Approximate values from a learned model for real and hypothetical materials (not calculations):

[ML-DFT (r2SCAN)] BeGa2S4 [I-42m, No. 121]: r2SCAN electronic dielectric constant = 5.45